These calculated values have been blurred a little, so none is exact

Within approximate HSE06, a single Y atom replacing Hf in the first coordination shell of F at an interstitial site in monoclinic HfO2 (remark: Y_Hf–F_i(+1) can rearrange into a lower defect; Y_Hf–F_i(+1) is lower with its parts further apart; the host may rearrange around Y_Hf–F_i(+1); a lower state of Y_Hf–F_i(+1) may be missing; Y_Hf–F_i(0) can rearrange into a lower defect; the host may rearrange around Y_Hf–F_i(0); Y_Hf–F_i can rearrange into a lower defect) is found to have a transition level above valence band (+1/0) of 0.3 eV.
Within approximate HSE06, a single Zn atom replacing Al and Ca on the Al sublattice on neighbouring sites in α-Al2O3 (R-3c) is found to have a transition level above valence band (0/-1) of 1.23 eV.
F on O's site in hafnon, HfSiO4 was studied in approximate HSE06 (remark: the host may rearrange around F_O(-1)), where its thermodynamic charge transition level (+1/-1) from the valence band equals 5.16 eV.
Mg on Al's site next to Si on Al's site in wurtzite AlN (P63mc) was studied in approximate HSE06, where its position of the +1/0 level above the VBM equals -0.15 eV.
P replacing a C atom beside a F_C substitution in 4H-SiC (P63mc) was studied in approximate HSE06, where its transition level above valence band (+2/+1) equals 3.02 eV.
A nearest-neighbor pair of interstitial hydrogen and a B_C substitution in cubic diamond (C) was studied in approximate HSE06, where its position of the -1/-2 level above the VBM equals 5.14 eV.